Q: What does ML-r²SCAN give for VB [Cmcm, No. 63]?
A: The mean linear thermal expansion at 300 K is 5.2 ppm/K.

Task: estimate the ML-r²SCAN result for Ti3Zn [P-62m].
Answer: mean linear thermal expansion at 300 K 9.5 ppm/K

Task: estimate the ML-r2SCAN+rVV10 result for Ba6Hf3Cr4W3Se24 [P-6m2, No. 187].
Answer: mean linear thermal expansion at 300 K 11.5 ppm/K

Task: estimate the ML-r2SCAN, quasi-harmonic to first order result for CaSc2O4 [Fd-3m, No. 227].
Answer: mean linear thermal expansion at 300 K by r2SCAN 7.0 10⁻⁶/K

Q: What does ML-r2SCAN, quasi-harmonic to first order give for Bi3S4 [I-43d]?
A: The mean linear thermal expansion at 300 K by r2SCAN is 22.7 10⁻⁶/K.

Q: What does ML-r2SCAN, quasi-harmonic to first order give for Sr5Ca4MgGe5Te16 [C2/m, No. 12]?
A: The mean linear thermal expansion at 300 K by r2SCAN is 16.9 10⁻⁶/K.

Q: What does ML-r2SCAN, quasi-harmonic to first order give for ZnCa2Si2O7 [Pnma, No. 62]?
A: The mean linear thermal expansion at 300 K by r2SCAN is 8.7 10⁻⁶/K.

Q: What does ML-r2SCAN+rVV10 give for Cd2ZnSe3 [Imm2, No. 44]?
A: The mean linear thermal expansion at 300 K is 5.0 ppm/K.

Q: What does ML-r2SCAN, quasi-harmonic to first order give for Sr2CO4 [Pnma, No. 62]?
A: The mean linear thermal expansion at 300 K by r2SCAN is 15.3 10⁻⁶/K.

Q: What does ML-r²SCAN give for RuIrO5 [Cmc2_1, No. 36]?
A: The mean linear thermal expansion at 300 K is 5.2 ppm/K.

Q: What does ML-r²SCAN give for Fe4CO4 [Cmc2_1, No. 36]?
A: The mean linear thermal expansion at 300 K is 3.2 ppm/K.

Task: estimate the ML-r²SCAN result for SrNi2 [Pmn21].
Answer: mean linear thermal expansion at 300 K 14.5 ppm/K

Q: What does ML-r²SCAN give for Th2HgB2Rh4 [P4/mmm, No. 123]?
A: The mean linear thermal expansion at 300 K is 9.7 ppm/K.

Q: What does ML-r²SCAN give for Ti2Nb [P6/mmm, No. 191]?
A: The mean linear thermal expansion at 300 K is 7.3 ppm/K.

Task: estimate the ML-r²SCAN result for V3CrInNi17 [P21/m].
Answer: mean linear thermal expansion at 300 K 10.5 ppm/K

Q: What does ML-r²SCAN give for FSbS [P2_13, No. 198]?
A: The mean linear thermal expansion at 300 K is 24.6 ppm/K.